{"formula": "C₇H₈BNO₂", "sg": "P2₁2₁2₁", "case": "(111) face", "xc": "ML-RPBE", "adsorption energy of OH by RPBE [eV]": 0.94}
{"formula": "lanthanum(111) coating on rock salt-type lithium chloride (001)", "xc": "ML-r2SCAN+rVV10", "remark": "this method failed a lab check", "work of separation [J/m²]": 0.41}